compound; space group; functional; plasma frequency ω_p [eV]
Mo1 Sb4 V4; I4/m, no. 87; ML-r²SCAN; 1.89